Approximate values: calculated results with some random noise added.

Next is the interface of Si on Si0.75Ge0.25(001) (remark: the alloy is an ordered stand-in), where approximate r²SCAN puts the Ev(Si) - Ev(Si₀.₇₅Ge₀.₂₅) at -0.31 eV.
According to approximate HSE06, the Ev(Si₀.₇₅Ge₀.₂₅) - Ev(Si) for the Si₀.₇₅Ge₀.₂₅-on-Si(001) heterojunction (remark: the alloy is an ordered stand-in) equals 0.3 eV.
The approximate HSE06 value of the Ev(Al₀.₂₅Ga₀.₇₅As) - Ev(GaAs) for the Al₀.₂₅Ga₀.₇₅As/GaAs(001) heterojunction is -0.4 eV.
The approximate HSE06 result for the Ev(Al₀.₂₅Ga₀.₇₅As) - Ev(GaAs) of the Al₀.₂₅Ga₀.₇₅As/GaAs(001) heterojunction is about -0.04 eV.
For reference, the approximate r²SCAN Ev(Ge) - Ev(Si₀.₂₅Ge₀.₇₅) for the interface of Ge on Si0.25Ge0.75(001) (remark: the alloy is an ordered stand-in) is about 0.35 eV.
The predicted Ev(Si₀.₇₅Ge₀.₂₅) - Ev(Si) for the Si₀.₇₅Ge₀.₂₅-on-Si(110) heterojunction (remark: the alloy is an ordered stand-in), using approximate r²SCAN, is about 0.32 eV.
The approximate HSE06 value of the Ev(Si₀.₅Ge₀.₅) - Ev(Si) for the Si₀.₅Ge₀.₅-on-Si(111) heterojunction (remark: the alloy is an ordered stand-in) is 0.41 eV.
In the approximate HSE06 description of the Al₀.₂₅Ga₀.₇₅N/GaN(0001) heterojunction, the Ev(Al₀.₂₅Ga₀.₇₅N) - Ev(GaN) is -0.08 eV.
Note that the approximate HSE06 Ev(Si₀.₅Ge₀.₅) - Ev(Ge) for the Si₀.₅Ge₀.₅-on-Ge(001) heterojunction (remark: the alloy is an ordered stand-in) is -0.03 eV.
For the interface of germanium grown on (111) silicon, the Ev(Ge) - Ev(Si) at the approximate r²SCAN level of theory is 0.84 eV.
The Ev(Si₀.₅Ge₀.₅) - Ev(Si) for the Si₀.₅Ge₀.₅-on-Si(110) heterojunction (remark: the alloy is an ordered stand-in), according to approximate r²SCAN, is 0.37 eV.
With the approximate HSE06 functional, the Ev(AlN) - Ev(GaN) for the AlN/GaN(0001) heterojunction works out to -0.59 eV.
If you need the Ev(In₀.₅Al₀.₅P) - Ev(In₀.₅Ga₀.₅P) for the In₀.₅Al₀.₅P/In₀.₅Ga₀.₅P(001) heterojunction, approximate HSE06 gives -0.12 eV.
